Values estimated by a neural network for materials that may not exist (not calculations).

* GaAlSnO5 (Cm): ML-r2SCAN meta-GGA shear modulus of elasticity 83 GPa